Estimates for ideal, clean interfaces

| crystal | method | remark | ideal work of separation [J/m^2] |
|---|---|---|---|
| monoclinic Ba3P14(010) covered by cubic CaO(100) | estimated r2SCAN+rVV10 | - | 0.36 |
| bcc W(110) covered by tetragonal YSi2(103) | estimated r2SCAN+rVV10 | - | 3.7 |
| orthorhombic RbO(011) covered by cubic PdCu3(110) | estimated r2SCAN+rVV10 | this method failed a lab check: work of separation | 0.61 |
| MAX-phase Ti2AlN(0001) covered by tetragonal Pd4Se(100) | estimated r2SCAN+rVV10 | - | 5.39 |